Ga3AlO6 in R-3, rhombohedral, O-site N (NO) / ML-HSE (remark: further charges may be stable) / (0/−1) charge transition level above the VBM 2.24 eV
KHF2 in I4/mcm, S on F's site / ML-HSE (remark: further charges may be stable) / (0/−1) charge transition level above the VBM 5.38 eV
Sr2BaSb2 in Ibam, orthorhombic, Sb-site C (CSb) / ML-HSE (remark: further charges may be stable) / (0/−1) charge transition level above the VBM 0.76 eV
Cu2CdGeTe2Se2 in Fmm2, orthorhombic, Te-site N (NTe) / ML-r2SCAN+rVV10 with HSE06 band edges (remark: further charges may be stable) / (0/−1) charge transition level above the VBM 0.02 eV
SrZnAsF in P4/nmm, tetragonal, Sr-site Na (NaSr) / ML-DD-RSH-CAM (remark: further charges may be stable) / (0/−1) charge transition level above the VBM 0.02 eV
ZnAl10O16 in R3m, rhombohedral, missing Zn atom (VZn) / ML-HSE (remark: further charges may be stable) / (0/−1) charge transition level above the VBM 1.30 eV
Ca4As2O in Ima2, orthorhombic, O-site I (IO) / ML-r2SCAN+rVV10 with HSE06 band edges (remark: further charges may be stable) / (0/−1) charge transition level above the VBM 2.17 eV
ScInF6 in R-3, rhombohedral, In self-interstitial (In_{i}) / ML-r2SCAN with HSE06 band edges (remark: further charges may be stable) / (0/−1) charge transition level above the VBM 7.16 eV
Ag2In2SeS3 in C2, monoclinic, In-site Zn (ZnIn) / ML-r2SCAN+rVV10 with HSE06 band edges (remark: further charges may be stable) / (0/−1) charge transition level above the VBM 0.07 eV
chalcopyrite copper indium ditelluride, Te-site N (NTe) / ML-r2SCAN+rVV10 with HSE06 band edges (remark: further charges may be stable) / (0/−1) charge transition level above the VBM 0.02 eV
BaTi2O2N2 in Pbcn, orthorhombic, Ti-site Zr (ZrTi) / ML-HSE (remark: further charges may be stable) / (0/−1) charge transition level above the VBM 3.13 eV
ZnHfN2 in P3m1, trigonal, Zn antisite on the N site (ZnN) / ML-r2SCAN with HSE06 band edges (remark: further charges may be stable) / (0/−1) charge transition level above the VBM 2.35 eV
Sr4Nb2O9 in P63/m, hexagonal, O-site F (FO) / ML-HSE (remark: further charges may be stable) / (0/−1) charge transition level above the VBM 4.58 eV
Pr2ScGaO6 in P-1, triclinic, Sc self-interstitial (Sc_{i}) / ML-r2SCAN with HSE06 band edges (remark: further charges may be stable; 4f levels left out) / (0/−1) charge transition level above the VBM 5.04 eV
Si2OP2 in Cmc21, orthorhombic, P self-interstitial (P_{i}) / ML-DD-RSH-CAM (remark: further charges may be stable) / (0/−1) charge transition level above the VBM 2.28 eV
K6Na4Hf2Ge3O15 in Cmc21, orthorhombic, O-site N (NO) / ML-HSE (remark: further charges may be stable) / (0/−1) charge transition level above the VBM 2.27 eV